Estimates, from a fitted model

# ML-estimated band gap [eV]; ML-estimated formation energy [eV/atom]; ML-estimated high-frequency relative permittivity
Zn0.3Hg0.7Se (zinc mercury selenide), 0.47 -0.40 10
Nd2HfIr2SO8, 1.96 -2.50 5.3
Sr0.6Ni0.4O (Fm-3m), 1.83 -2.31 4.5
RbCeSe2N0.9O5.1, 3.60 -1.76 3.0
La4Cr5S13 (lanthanum chromium sulfide), 1.13 -1.62 10
PbO0.044Te0.506Se0.35S0.1, 0.37 -0.43 24
nitrate radical (NO3), 3.48 -0.03 2.5
Pb0.89Ag0.11Se (lead silver selenide), 0.39 -0.47 18
CsY0.85Tm0.15CdSe3, 2.49 -1.56 5.2
SrEr2CoS5 (strontium erbium cobalt sulfide), 1.43 -1.94 6.4
RbNdSn2O6, 3.80 -2.49 3.9
CrP0.75As0.25Se3, 1.01 -0.44 10
Na1.501Sr0.998Ce0.001P0.5O4, 4.58 -2.38 2.6
SiW2O6, 1.18 -2.35 6.0
Sn2Na4Ba2TeO10, 3.39 -2.13 3.3
Zn0.99Bi0.01As0.01S0.99, 3.38 -1.02 5.2